Machine-learning estimates, not calculations

4H-SiC, S_Si-Se_C complex
functional: ML-estimated HSE
remark: shallow levels aren't counted
donor level (+1/0) above Ev: 2.54 eV